Update: Rb6CdSb2In2Se12 ML-estimated ionization energy is 6.5 electron volts.